# ML estimates for possibly hypothetical materials

[ML-r2SCAN0] Ca3La12Si11Te2O49 (P2/m) (remark: without LO-TO splitting): highest Γ-point phonon frequency = 1078 cm⁻¹
[ML-r2SCAN+rVV10] Cd3TiSe2Cl6 (P21/c) (remark: without LO-TO splitting): highest Γ-point phonon frequency = 330 cm⁻¹
[ML-r2SCAN] Sr2ZnLuO5 (Cmc21) (remark: without LO-TO splitting): highest Γ-point phonon frequency = 579 cm⁻¹
[ML-r2SCAN] Sr6CdSn(BO3)6 (R-3) (remark: without LO-TO splitting): highest Γ-point phonon frequency = 1338 cm⁻¹